These calculated values have been blurred a little, so none is exact

4H-SiC in P63mc, Ti on Si's site next to a vacancy of Si by approximate HSE (remark: Ti_Si–v_Si(-4) may not be converged; Ti_Si–v_Si can rearrange into a lower defect) → transition level above valence band (-3/-4) 2.88 eV
h-boron nitride in P6_3/mmc, Si-Si pair (SiB–SiB) by approximate HSE → transition level above valence band (+1/0) 2.84 eV
HfZrO4 (HZO) in Pc, Ga-Mg pair (GaHf–MgHf), chemically ordered alloy by approximate HSE (remark: the host may rearrange around Ga_Hf–Mg_Hf(+1); the host may rearrange around Ga_Hf–Mg_Hf(0)) → transition level above valence band (+1/0) 0.46 eV
beta-Si3N4 in P63/m, O on N's site next to interstitial H by approximate HSE (remark: the host may rearrange around O_N–H_i(0); the host may rearrange around O_N(0)) → binding energy (positive if they attract) (between neutral defects) 4.42 eV
sinoite (disilicon dinitride oxide), vacancy-H pair (V_O–H_i) by approximate HSE (remark: the atom fills the vacancy) → transition level above valence band (+1/-1) 3.31 eV
InGaZnO4 (IGZO) in P2/m, Mg-N pair (MgZn–NO), chemically ordered alloy by approximate HSE → binding energy (positive if they attract) (between neutral defects) -0.39 eV
diamond cubic silicon in Fd-3m, Pt-Sb pair (PtSi–SbSi) by approximate HSE → binding energy (positive if they attract) (Pt_Si(-1) + Sb_Si(+1) → Pt_Si–Sb_Si(0)) 0.71 eV
monoclinic hafnia in P2_1/c, Lu-N pair (LuHf–NO) by approximate HSE → binding energy (positive if they attract) (Lu_Hf(-1) + N_O(-1) → Lu_Hf–N_O(-2)) -0.47 eV
cubic gallium arsenide, Be-H pair (Be_Ga–H_i) by approximate HSE → binding energy (positive if they attract) (between neutral defects) 2.13 eV
wurtzite gallium nitride, Ca-Zn pair (CaGa–ZnGa) by approximate HSE → transition level above valence band (-1/-2) 1.24 eV
2H-MoS2 in P63/mmc, Cl on S's site next to W on Mo's site by approximate HSE → binding energy (positive if they attract) (between neutral defects) -0.28 eV